These calculated values have been blurred a little, so none is exact

| formula | space group | case | theory | remark | result |
|---|---|---|---|---|---|
| wurtzite GaN | P63mc | nearest-neighbor pair of a H atom at an interstitial site and Fe on the Ga site | approximate HSE06 | - | position of the +1/0 level above the VBM 1.49 eV |
| diamond | - | O at a C site | approximate HSE06 | - | transition level above valence band (+2/+1) 0.9 eV |
| ZB GaAs | - | arsenic vacancy | approximate HSE06 | v_As can rearrange into a lower defect | +1/-1 level, VBM-referenced 0.63 eV |
| monoclinic HfO2 | - | W on Hf's site next to Y on Hf's site | approximate HSE06 | - | thermodynamic charge transition level (0/-1) from the valence band 3.7 eV |
| wurtzite AlN | P63mc | Ca on Al's site next to Zn on Al's site | approximate HSE06 | - | thermodynamic charge transition level (+1/0) from the valence band 0.42 eV |
| β-Si3N4 | - | O_N substitution next to a vacancy on the Si site | approximate HSE06 | the host may rearrange around O_N–v_Si(0); the host may rearrange around O_N–v_Si(-1); O_N–v_Si can rearrange into a lower defect | 0/-1 charge-state transition energy above the VBM 1.25 eV |
| α-Al2O3 | R-3c | Al vacancy beside N at an O site | approximate HSE06 | N_O–v_Al(+2) can rearrange into a lower defect; N_O–v_Al(+1) can rearrange into a lower defect; N_O–v_Al can rearrange into a lower defect | energy of the +2/+1 transition above the valence band top 2.27 eV |
| monoclinic ZrO2 | - | single C atom replacing O with substitutional La on the Zr site as its nearest neighbour | approximate HSE06 | - | thermodynamic 0/-1 level above the valence band 3.38 eV |